Estimated by a model fitted to DFT

wurtzite GaN in P63mc, As on Ga's site next to C on N's site by ML-estimated hybrid DFT (HSE06) => binding energy (positive if they attract) (between neutral defects) 2.95 eV
monoclinic ZrO2 in P21/c, Li on Zr's site next to Nb on Zr's site by surrogate hybrid DFT (HSE06) (remark: shallow levels aren't counted) => transition level above valence band (-3/-4) 5.07 eV
monoclinic hafnium oxide, fluorine–silicon defect pair (F_O–Si_O) by estimated hybrid DFT (HSE06) (remark: shallow levels aren't counted) => transition level above valence band (0/-1) 3.15 eV
theta-alumina, nitrogen–copper defect pair (N_O–Cuᵢ) by ML-estimated hybrid DFT (HSE06) => binding energy (positive if they attract) (N_O(0) + Cu_i(+1) → N_O–Cu_i(+1)) 1.5 eV
3C-silicon carbide in F4̄3m, arsenic–vacancy defect pair (As_Si–V_Si) by ML-estimated hybrid DFT (HSE06) (remark: shallow levels aren't counted) => transition level above valence band (0/-1) 1.95 eV